# Output of a DFT surrogate (not first-principles results)

1. Hf3ZrS8 [R-3m], Nb on Zr's site: ML-r2SCAN+rVV10 with HSE06 band edges (remark: further charges may be stable) transition level above valence band (0/-1) 1.55 eV
2. C10H8FNO2Se [No. 2]: ML-DFT-HSE06 estimated band gap 3.59 eV
3. P4/mmm TiAl(001) on I-42d MgGeP2(001): ML-r2SCAN+rVV10 (remark: this method failed a lab check) work of separation 3.88 J/m²
4. FeAlGe [No. 131]: ML-DFT-r2SCAN bulk modulus 107 GPa
5. P21/m HfSe3(001) on P63mc ZnO(10-10): ML-r2SCAN+rVV10 (remark: this method failed a lab check) work of separation 0.46 J/m²
6. FeSb2(010) [No. 58]: ML-DFT-r2SCAN work function 4.59 eV
7. Sc2Pt on an InAlAs2 (110) substrate: ML-r2SCAN with HSE06 band edges (remark: this method failed a lab check) electron barrier 0.31 eV
8. Ni2GaAlS5 [R3m], neutral S vacancy, S-rich: ML-r2SCAN+rVV10 formation energy 2.26 eV
9. PrCo3Ga2(001) [No. 121]: ML-DFT-r2SCAN surface energy 1.47 J/m2
10. Cs2LiVF6 [No. 12]: ML-r2SCAN+U+rVV10 mean electron effective mass 47 m_e
11. Ca2SiO4 [No. 62]: ML-DFT-HSE06 (remark: without LO-TO splitting) highest zone-center phonon frequency 956 cm-1
12. As2Te3S11 [P-1]: ML-r2SCAN+rVV10 mean electron effective mass 0.89 m_e
13. largely disordered TaRu on a-ZrO2: ML-DFT-r2SCAN (remark: a learned potential made the glass; this method failed a lab check) effective work function 3.90 eV
14. PtSn4 on a GaAs (110) substrate: ML-r2SCAN with HSE06 band edges (remark: this method failed a lab check) electron barrier 0.77 eV
15. CsKWF6 [No. 163]: ML-r2SCAN+U estimated band gap 2.27 eV
16. CaIn3Ag2Pt14 [No. 123]: ML-DFT-r2SCAN shear modulus 60 GPa